Machine-learning estimates, not calculations

Ti-terminated Ti5Si3(0001) covered by La(111) was studied in ML-r2SCAN+rVV10 (remark: this method has passed no lab check, and failed one on pairs that react), where its work of separation (WoS) equals 2.47 J/m^2.

Within ML-r2SCAN+rVV10, Th(100) (Fm-3m) deposited on CsCuO(100) (Cmcm) (remark: this method failed a lab check: work of separation) is found to have a work of interfacial separation of 1.15 J/m^2.

Ti(10-11) (P6_3/mmc) deposited on Nb6C5(021) (C2/m) was studied in ML-r2SCAN+rVV10, where its work of interfacial separation equals 5.27 J/m^2.

Ge(100) (Fd-3m) deposited on ScAlO3(100) (Pnma) was studied in ML-r2SCAN+rVV10, where its work of interfacial separation equals 1.1 J/m^2.